Estimates, from a fitted model

Columns: ML-estimated mean atomic volume [Å³]; ML-estimated ΔH_f [eV atom⁻¹]
NaUGaO5: 13.66, -2.75
ThPtAl: 21.2, -1.11
ThO: 16.29, -3.09
PuTePdO₇: 12.79, -1.72
Na₃PuH₈O₉: 9.96, -1.57
U₂SeC₂S₁₀: 25.3, -0.62
NpB3N8: 12.30, -0.65
Tl6Pu4S25: 25.0, -0.74